Estimated by a model fitted to DFT

We ran estimated r2SCAN+rVV10 on a film of Ba2PbO4(001) [I4/mmm] on Ba2ZnN2(001) [I4/mmm] and found that its work of separation is 1.5 J/m².